# Machine-learning estimates for real and hypothetical materials

ML-HSE06 run on Y4Si2O7S3 (I41/amd), P replacing S (remark: further charges may be stable) finished: transition level above valence band (0/-1) = 1.3 eV
ML-r2SCAN with HSE06 band edges run on cesium palladium fluoride Cs2PdF6 (Fm-3m), native F interstitial (remark: further charges may be stable) finished: transition level above valence band (0/-1) = 2.8 eV